Machine-learning estimates for materials that may not exist (not first-principles results):

Within ML-r2SCAN+rVV10, PtSe2O6F2 (P-3) (remark: without LO-TO splitting) is found to have a highest-frequency Γ mode without LO–TO splitting of 895 cm^-1.
Within ML-r2SCAN, ZnInCr4S8 (F-43m) (remark: without LO-TO splitting) is found to have a highest-frequency Γ mode without LO–TO splitting of 364 cm^-1.